{"formula": "Cu9InBi2(113) surface", "sg": "P4/mmm", "xc": "ML-r²SCAN", "electron work function [eV]": 4.37}
{"formula": "Sc2V6Sb3Pt2N(031) surface", "sg": "Imma", "xc": "ML-r²SCAN", "electron work function [eV]": 3.99}
{"formula": "La3SeAs2(10-13) surface", "sg": "P-3m1", "xc": "ML-r²SCAN+rVV10", "electron work function [eV]": 2.90}
{"formula": "Mg2RuGe(11-20) surface", "sg": "P63/mmc", "xc": "ML-r²SCAN+rVV10", "electron work function [eV]": 4.15}